Estimates, from a fitted model

For each compound: ML-estimated volume per atom [Å³]; ML-estimated room-temperature thermal conductivity [W/(cm K)]; ML-estimated Debye temperature [K]; ML-estimated bulk modulus K [GPa]; ML-estimated enthalpy of formation ΔH_f [eV atom⁻¹]
Bi₄Cu₄Tm₃ is 22.6 0.109 200 70 -0.46
Mn₂SbCsO₃F₂ is 17.17 0.0130 270 45.2 -2.2
NiH₂ is 5.85 0.403 590 144 0.01
TePO3F is 15.15 0.0195 270 29.6 -1.9
Pnc2 Ga₂CaH₁₄N₂ is 11.12 0.0210 320 13.8 -0.19
EuPr₂IO₄ is 18.98 0.0278 270 76 -3.3
SbTe₂O₆ is 14.94 0.0262 260 36.4 -1.3
K3V2Cu3F12 is 14.22 0.0132 320 52 -2.7